Machine-learning estimates, not calculations

| crystal | space group | system | functional | remark | result |
|---|---|---|---|---|---|
| polar orthorhombic HfO2 | - | interstitial Fe beside Ti replacing a Hf atom | ML-predicted HSE06 | - | binding energy of the pair in charge state +1 0.37 eV |
| α-Al2O3 | - | Se_O-Ti_Al complex | surrogate HSE06 | - | binding energy (Fermi level at the conduction band's bottom) 0.41 eV |
| monoclinic ZrO2 | - | B at a site normally held by Zr and N occupying one O site on neighbouring sites | ML-HSE06 | - | binding energy evaluated at the conduction band's bottom -0.08 eV |
| β-SiC | - | S_C substitution paired with an O_i interstitial | ML-HSE06 | shallow levels aren't counted | transition level above valence band (+2/0) 2.11 eV |
| wurtzite ZnO | P63mc | one Ge atom in place of a host Zn atom immediately neighbouring Cl on the O sublattice | estimated HSE06 | shallow levels aren't counted | transition level above valence band (+3/+1) 1.71 eV |
| silicon | - | 1NN complex of Sb at a site normally held by Si with the Zn-on-Si substitution | ML-predicted HSE06 | shallow levels aren't counted | thermodynamic charge transition level (0/-1) from the valence band 0.29 eV |
| wurtzite GaN | P63mc | Zn in place of one Ga atom beside Sb substituting for Ga | ML-HSE06 | - | complex binding energy with E_F at the conduction band's bottom 0.94 eV |
| 2H-WS2 | - | Zn in place of one W atom beside Se substituting for S | ML-predicted HSE06 | shallow levels aren't counted | thermodynamic charge transition level (0/-1) from the valence band 0.34 eV |
| Hf0.5Zr0.5O2 in hafnia's polar orthorhombic form, with Hf and Zr in alternate (001) planes | - | Si-on-O substitution immediately neighbouring Sc occupying one Hf site | ML-HSE06 | shallow levels aren't counted | -1/-3 level below the conduction band minimum 1.87 eV |